{"compound": "tetragonal RhAl2AsSe2(100) surface", "space_group": "I-4m2", "system": "from the bulk band edges", "method": "ML-hybrid DFT (HSE06)", "ionization energy [eV]": 5.48}
{"compound": "orthorhombic cesium thallium tin oxide CsTlSn2O3", "space_group": "Cmme", "method": "ML-r2SCAN+rVV10", "shear modulus [GPa]": 13.2}
{"compound": "monoclinic intermetallic NiZr3Bi3", "space_group": "P21", "method": "ML-hybrid DFT (HSE06)", "predicted band gap [eV]": 0.00}
{"compound": "Al(001) deposited on SnO2(110)", "method": "ML-r2SCAN+rVV10 with HSE06 band edges", "electron barrier [eV]": -0.54}
{"compound": "Ga(010) deposited on WO3(001)", "method": "ML-r2SCAN+rVV10", "remark": "this method failed a lab check", "work of separation [J/m²]": 0.84}
{"compound": "Ag2ZnGeSe3S", "space_group": "Cm", "method": "ML-GW (G₀W₀@HSE06)", "predicted band gap [eV]": 1.32}
{"compound": "cubic intermetallic MgRhPdCu", "space_group": "F-43m", "method": "ML-DFT (r2SCAN)", "shear modulus [GPa]": 49}
{"compound": "triclinic C17H11NO4", "space_group": "P-1", "method": "ML-hybrid DFT (HSE06)", "predicted band gap [eV]": 2.89}
{"compound": "orthorhombic cesium scandium rhenium carbide CsSc24Re4C21", "space_group": "Pbcn", "method": "ML-DFT (r2SCAN)", "predicted band gap [eV]": 0.00}
{"compound": "monoclinic B6NbAl3", "space_group": "P21/m", "method": "ML-DFT (r2SCAN)", "formation energy [eV per atom]": -0.28}
{"compound": "tetragonal magnesium boride Mg3B2(210) surface", "space_group": "P4/mbm", "method": "ML-DFT (r2SCAN)", "surface energy [J/m²]": 1.02}
{"compound": "orthorhombic Ca3SiO(100)/orthorhombic NdGaO3(001) stack", "method": "ML-r2SCAN+rVV10", "remark": "this method failed a lab check", "work of separation [J/m²]": 1.37}
{"compound": "cubic copper nickel silver telluride CuNi10AgTe16", "space_group": "F-43m", "method": "ML-DFT (r2SCAN)", "predicted band gap [eV]": 0.00}
{"compound": "rhombohedral CsLiFe4PbCl16", "space_group": "R3m", "method": "ML-r2SCAN+U+rVV10", "electron effective mass [electron masses]": 29}
{"compound": "cubic palladium phosphide Pd16P7", "space_group": "I-43m", "system": "diffusion of interstitial P, path: the easiest", "method": "ML-r2SCAN on a learned potential's paths", "migration barrier [eV]": 0.69}
{"compound": "Bi(01-12)/1L-MoS2 contact", "method": "ML-r2SCAN+rVV10", "unrelaxed work of separation [J/m²]": 0.36}